Approximate values: calculated results with some random noise added.

The value we adopt for the approximate HSE06 binding energy (positive if they attract) (Nb_W(-1) + O_Se(0) → Nb_W–O_Se(-1)) of a substitutional O impurity at the Se site paired with a substitutional Nb impurity at the W site in 2H-WSe2 is about 0.36 eV.
The short answer is that the approximate r2SCAN segregation energy per defect for a (11-23) grain boundary of ruthenium whose interstitial holes 2 and 3 are both filled by S is about -2.02 eV.
Approximate r2SCAN+rVV10 with HSE06 band edges puts the conduction offset (film less substrate) for the Ca3WO6(001)/hexagonal CuAlO2(10-10) heterojunction at -0.53 eV.
Within approximate HSE06, the binding energy (positive if they attract) (between neutral defects) for an O vacancy paired with a substitutional N impurity at the O site in rhombohedral LaAlO3 comes to about 2.17 eV.
The lowest energy found relative to the nearest pair (charge -2, 4.36 Å apart) for Al on Si's site next to B on Si's site in 3C-SiC (F-43m), according to approximate r2SCAN, is -0.3 eV.
According to approximate r2SCAN+rVV10 with HSE06 band edges, the conduction offset (film less substrate) for the Ca2Ge(100)/TeO2(101) heterojunction equals about -2.15 eV.
Our approximate r2SCAN+rVV10 estimate of the work of separation for NbIr(101) on a CaMgC2O6(10-11) substrate (remark: this method failed a lab check: work of separation) is about 0.69 J/m².
